{"formula": "GaAs1−xPx (x = 0.6875)/Al0.625Ga0.375As0.8125P0.1875 heterostructure, strained to ZnSe (001)", "xc": "ML-HSE06 + spin-orbit coupling", "remark": "this method failed a lab check", "valence band discontinuity ΔE_v (positive if higher in GaAs0.3125P0.6875) [eV]": 0.2}
{"formula": "Os(0001) on V-ended V3Si(001) (A15 structure)", "xc": "ML-r2SCAN+rVV10", "remark": "this method failed a lab check", "reversible work per unit area to separate the interface into two free surfaces [J/m²]": 5.2}
{"formula": "TaPt3 on GaN(0001)", "xc": "ML-r2SCAN with HSE06 band edges", "remark": "this method failed a lab check", "Φ_Bn [eV]": 0.9}
{"formula": "K2MnTi3F12", "sg": "R-3m", "xc": "ML-hybrid DFT (HSE06)", "estimated VBM–CBM gap [eV]": 2.3}
{"formula": "Ca2ScGeN", "sg": "P4/mmm, No. 123", "case": "V_{N}^{0}, N-rich", "xc": "ML-DFT (r2SCAN)", "formation energy E_f [eV]": 4.1}
{"formula": "La6Al2SiTe14", "sg": "P-1, No. 2", "xc": "ML-r2SCAN+rVV10", "average electron effective mass [mₑ]": 1.0}
{"formula": "NaPa3Cl4O12", "sg": "Pnma", "xc": "ML-DFT (r2SCAN)", "estimated VBM–CBM gap [eV]": 2.2}
{"formula": "SSnSe4", "sg": "P-3m1, No. 164", "xc": "ML-HSE06+D3", "estimated VBM–CBM gap [eV]": 0.4}
{"formula": "Dy4O5Se", "sg": "P-3m1, No. 164", "case": "V_{O} migration, ion charge: -2, path: the easiest", "xc": "ML-r2SCAN on a learned potential's paths", "barrier height for migration [eV]": 0.9}
{"formula": "Ta4MnC3", "sg": "P63/mmc, No. 194", "xc": "ML-DFT (PBEsol)", "bulk modulus B_0 [GPa]": 275}
{"formula": "GaSi", "sg": "P213", "xc": "ML-DFT (PBEsol)", "shear modulus μ [GPa]": 43}
{"formula": "Hf7As12PtS4", "sg": "P-3", "xc": "ML-hybrid DFT (HSE06)", "estimated VBM–CBM gap [eV]": 0.0}
{"formula": "Ti", "sg": "P63/mmc, No. 194", "case": "Mo at infinite dilution", "xc": "ML-DFT (r2SCAN)", "solution energy relative to the elemental solute [eV]": 0.6}
{"formula": "K2Al2Sb2O9", "sg": "R32, No. 155", "xc": "ML-DFT (r2SCAN)", "ε(0)": 7}
{"formula": "Sc8MnGa6Ni7", "sg": "P4/nmm, No. 129", "xc": "ML-DFT (r2SCAN)", "E_form [eV atom⁻¹]": -0.6}
{"formula": "LaSc14O15", "sg": "P63/mcm, No. 193", "xc": "ML-r2SCAN+rVV10", "estimated VBM–CBM gap [eV]": 0.0}
{"formula": "C9H12N2O5", "sg": "P21", "xc": "ML-r2SCAN+rVV10", "E_form [eV atom⁻¹]": -0.4}
{"formula": "amorphous Si76Ca21Zr3 oxynitride with 5% N", "xc": "ML-r2SCAN+rVV10", "remark": "a learned potential made the glass", "formation energy per atom [eV atom⁻¹]": -3.0}
{"formula": "Cu5Ag6(123) surface", "sg": "Immm, No. 71", "xc": "ML-DFT (LDA)", "workfunction [eV]": 4.9}
{"formula": "cubic AgSbF6(100) deposited on tetragonal Ba2PbO4(112)", "xc": "ML-r2SCAN+rVV10 with HSE06 band edges", "valence band discontinuity ΔE_v (positive if higher in AgSbF6) [eV]": -1.5}
{"formula": "gold in copper at 650 K", "xc": "ML-DFT (r2SCAN)", "grain-boundary segregation free energy ΔG_seg [eV]": -0.3}
{"formula": "SmSc3O6", "sg": "Ia-3", "case": "Sm vacancy", "xc": "ML-r2SCAN with HSE06 band edges", "remark": "further charges may be stable; 4f levels left out", "charge-state transition level (+/0) referenced to the VBM [eV]": 1.1}
{"formula": "ThNiSn", "sg": "Pnma, No. 62", "xc": "ML-DFT (PBEsol)", "E_form [eV atom⁻¹]": -0.6}
{"formula": "Pnma LaRhO3(100) on F-43m GaAs(100)", "xc": "ML-r2SCAN+rVV10 with HSE06 band edges", "valence band discontinuity ΔE_v (positive if higher in LaRhO3) [eV]": -1.1}